monolayer phosphorene/In (101) | ML-r2SCAN+rVV10 | W_ad (unrelaxed): 0.5 J m-2
monolayer h-BN/AuIn₂ (111) | ML-r2SCAN+rVV10 | W_ad (unrelaxed): 0.3 J m-2
monolayer InSe/Mo (111) | ML-r2SCAN+rVV10 | W_ad (unrelaxed): 4.2 J m-2
monolayer Bi₂Se₃/NiSi₂ (110) | ML-r2SCAN+rVV10 | W_ad (unrelaxed): 0.4 J m-2
monolayer antimonene/Zn (101̄0) | ML-r2SCAN+rVV10 | W_ad (unrelaxed): 0.4 J m-2
monolayer TiS₃/Ta (111) | ML-r2SCAN+rVV10 | W_ad (unrelaxed): 6.7 J m-2
monolayer GaSe on Ru(10-11) | ML-r2SCAN+rVV10 | W_ad (unrelaxed): 1.2 J m-2
monolayer MoSSe (Se side down) on Y(10-10) | ML-r2SCAN+rVV10 | W_ad (unrelaxed): 1.8 J m-2
monolayer phosphorene/Nb (110) | ML-r2SCAN+rVV10 | W_ad (unrelaxed): 5.2 J m-2
monolayer MoSSe (Se side down)/ZrSiSe | ML-r2SCAN+rVV10 | W_ad (unrelaxed): 0.3 J m-2
monolayer SnO/HfTe₂ | ML-r2SCAN+rVV10 | W_ad (unrelaxed): 0.2 J m-2
monolayer PtS₂/PtTe | ML-r2SCAN+rVV10 | W_ad (unrelaxed): 0.3 J m-2
monolayer Sb₂Te₃/Ni (100) | ML-r2SCAN+rVV10 | W_ad (unrelaxed): 2.7 J m-2
monolayer ZrNCl/Pt (100) | ML-r2SCAN+rVV10 | W_ad (unrelaxed): 0.4 J m-2
monolayer MoSi₂N₄/RuAl (110) | ML-r2SCAN+rVV10 | W_ad (unrelaxed): 0.4 J m-2
monolayer phosphorene/Pt (100) | ML-r2SCAN+rVV10 | W_ad (unrelaxed): 3.6 J m-2
monolayer WSe₂/Zr (0001) | ML-r2SCAN+rVV10 | W_ad (unrelaxed): 1.8 J m-2
monolayer WSSe (Se side down)/TiS₂ | ML-r2SCAN+rVV10 | W_ad (unrelaxed): 0.3 J m-2
monolayer HfSe₂/TaN (100) | ML-r2SCAN+rVV10 | W_ad (unrelaxed): 1.5 J m-2
monolayer α-In₂Se₃ (octahedral In down)/Ag (100) | ML-r2SCAN+rVV10 | W_ad (unrelaxed): 0.9 J m-2
monolayer WSi2N4 on RhTe2 | ML-r2SCAN+rVV10 | W_ad (unrelaxed): 0.3 J m-2
monolayer PtSe₂/Al (111) | ML-r2SCAN+rVV10 | W_ad (unrelaxed): 0.7 J m-2
monolayer HfSe2 on In(001) | ML-r2SCAN+rVV10 | W_ad (unrelaxed): 0.4 J m-2
monolayer PtS₂/Bi (011̄2) | ML-r2SCAN+rVV10 | W_ad (unrelaxed): 0.4 J m-2
monolayer GaTe on MoSi2(110) | ML-r2SCAN+rVV10 | W_ad (unrelaxed): 0.8 J m-2
monolayer HfSe2 on Tl(0001) | ML-r2SCAN+rVV10 | W_ad (unrelaxed): 0.5 J m-2
monolayer phosphorene on VSe2 | ML-r2SCAN+rVV10 | W_ad (unrelaxed): 0.3 J m-2
monolayer PbI2 on RhTe2 | ML-r2SCAN+rVV10 | W_ad (unrelaxed): 0.2 J m-2
monolayer GeS/Re (0001) | ML-r2SCAN+rVV10 | W_ad (unrelaxed): 2.7 J m-2
monolayer Bi₂Te₃/HfSiS | ML-r2SCAN+rVV10 | W_ad (unrelaxed): 0.3 J m-2
monolayer SnSe₂/HfTe₂ | ML-r2SCAN+rVV10 | W_ad (unrelaxed): 0.2 J m-2
monolayer α-In₂Se₃ (octahedral In down)/Al (110) | ML-r2SCAN+rVV10 | W_ad (unrelaxed): 1.7 J m-2